monoclinic Cu7Si2Pb4O14 (space group P2/c) was studied in ML-r²SCAN+U and HSE06, where its maximum polar LO phonon wavenumber equals 1022 cm-1.

orthorhombic CoVO4 (space group Pnma) was studied in ML-r²SCAN+U and HSE06, where its maximum polar LO phonon wavenumber equals 988 cm-1.

Within ML-PBEsol+U, trigonal In6Os3O14 (space group P3) is found to have a maximum polar LO phonon wavenumber of 709 cm-1.

Sr3Y8MgTe16 (space group Pnma) was studied in ML-r²SCAN+rVV10 and r²SCAN, where its maximum polar LO phonon wavenumber equals 243 cm-1.

monoclinic ThBeSeS2 (space group C2/m) was studied in ML-r²SCAN+rVV10 and r²SCAN, where its maximum polar LO phonon wavenumber equals 604 cm-1.

Within ML-r²SCAN+rVV10 and r²SCAN, orthorhombic Rb2Zn3S4 (space group Ibam) is found to have a maximum polar LO phonon wavenumber of 340 cm-1.

Within ML-r²SCAN and r²SCAN+rVV10, monoclinic AgGaTeSe (space group Cc) is found to have a maximum polar LO phonon wavenumber of 252 cm-1.

Within ML-PBEsol+U, tetragonal Ra5Mn3As3P4F27 (space group P4/nmm) is found to have a maximum polar LO phonon wavenumber of 734 cm-1.

Within ML-r²SCAN and HSE06, triclinic Nb5VNi2P6O33 (space group P1) is found to have a maximum polar LO phonon wavenumber of 1234 cm-1.

HgBi2N2O2F14 (space group Pa-3) was studied in ML-r²SCAN+rVV10 and r²SCAN, where its maximum polar LO phonon wavenumber equals 1578 cm-1.

triclinic Ga2Si3O8 (space group P-1) was studied in ML-r²SCAN, where its maximum polar LO phonon wavenumber equals 1178 cm-1.

tetragonal Ba3SbN (space group P-42_1m) was studied in ML-r²SCAN and r²SCAN+rVV10, where its maximum polar LO phonon wavenumber equals 363 cm-1.